Surrogate-model predictions

{"formula": "tetragonal Ba2CaWO6 (112)/orthorhombic LaYO3 (001)", "xc": "estimated r2SCAN+rVV10", "work of separation [J/m²]": 2.3}
{"formula": "CsCl-type NdZn (110)/tetragonal TaO2 (100)", "xc": "estimated r2SCAN+rVV10", "work of separation [J/m²]": 1.76}
{"formula": "trigonal Ti2O (10-10)/D0a TaNi3 (010)", "xc": "estimated r2SCAN+rVV10", "work of separation [J/m²]": 5.26}
{"formula": "I4/mmm NbGa3(112) on Pm-3m K3OI(100)", "xc": "estimated r2SCAN+rVV10", "remark": "this method failed a lab check: work of separation", "work of separation [J/m²]": 1.84}
{"formula": "rhombohedral RbTbSe2 (0001)/cubic GeTe (111)", "xc": "estimated r2SCAN+rVV10", "work of separation [J/m²]": 0.54}
{"formula": "Al3Sc (111)/MgTiO3 (10−14) (ilmenite type) interface", "xc": "estimated r2SCAN+rVV10", "remark": "this method failed a lab check: a work of adhesion's change between two substrates", "work of separation [J/m²]": 1.17}
{"formula": "Fm-3m ScS(100) on Pm-3n V3Sb(100)", "xc": "estimated r2SCAN+rVV10", "work of separation [J/m²]": 1.78}
{"formula": "tetragonal YB4 (100)/α-V2C (010)", "xc": "estimated r2SCAN+rVV10", "work of separation [J/m²]": 3.19}
{"formula": "cubic TiN (100)/orthorhombic BaPd (010)", "xc": "estimated r2SCAN+rVV10", "work of separation [J/m²]": 0.78}
{"formula": "rhombohedral MgPSe3 (0001)/trigonal MgI2 (0001)", "xc": "estimated r2SCAN+rVV10", "work of separation [J/m²]": 0.18}
{"formula": "tetragonal YSi2 (001)/orthorhombic AuSn4 (010)", "xc": "estimated r2SCAN+rVV10", "work of separation [J/m²]": 1.18}
{"formula": "cubic TiN (100)/cubic InP (110)", "xc": "estimated r2SCAN+rVV10", "remark": "this method failed a lab check: work of separation", "work of separation [J/m²]": 0.85}
{"formula": "Al3Sc (111)/ScB2 (10−11) (aluminium diboride type) interface", "xc": "estimated r2SCAN+rVV10", "remark": "this method has passed no lab check, and failed one on pairs that react", "work of separation [J/m²]": 2.51}
{"formula": "tetragonal PdHg (110)/orthorhombic TiSi (001)", "xc": "estimated r2SCAN+rVV10", "work of separation [J/m²]": 2.33}
{"formula": "monoclinic BiO2 (100)/hexagonal WSe2 (0001)", "xc": "estimated r2SCAN+rVV10", "work of separation [J/m²]": 0.27}
{"formula": "P41212 Ti5Si4(101) on Pmn21 Ag3PS4(100)", "xc": "estimated r2SCAN+rVV10", "remark": "this method failed a lab check: work of separation", "work of separation [J/m²]": 2.2}
{"formula": "CsCl-type ThTe (110)/double perovskite Ca3WO6 (010)", "xc": "estimated r2SCAN+rVV10", "remark": "this method failed a lab check: work of separation", "work of separation [J/m²]": 1.9}
{"formula": "Ce (111)/MgTiO3 (0001) (ilmenite type) interface", "xc": "estimated r2SCAN+rVV10", "remark": "this method failed a lab check: a work of adhesion's change between two substrates", "work of separation [J/m²]": 1.7}
{"formula": "CsCl-type HoHg (100)/cubic Mo3Ge (100)", "xc": "estimated r2SCAN+rVV10", "work of separation [J/m²]": 3.42}
{"formula": "tetragonal YSi2 (001)/hexagonal MnTe (10-12)", "xc": "estimated r2SCAN+rVV10", "remark": "this method failed a lab check: work of separation", "work of separation [J/m²]": 0.98}
{"formula": "monoclinic Ni3Sn4 (001)/cubic VN (100)", "xc": "estimated r2SCAN+rVV10", "work of separation [J/m²]": 1.6}
{"formula": "Ru (0001)/TiO2 (101) (rutile structure) interface", "xc": "estimated r2SCAN+rVV10", "remark": "this method failed a lab check: a work of adhesion's change between two substrates", "work of separation [J/m²]": 1.73}
{"formula": "Fm-3m MgSe(100) on Pnma LaScO3(100)", "xc": "estimated r2SCAN+rVV10", "work of separation [J/m²]": 1.2}
{"formula": "trigonal PtSe2 (0001)/orthorhombic CaTi2O4 (001)", "xc": "estimated r2SCAN+rVV10", "work of separation [J/m²]": 1.29}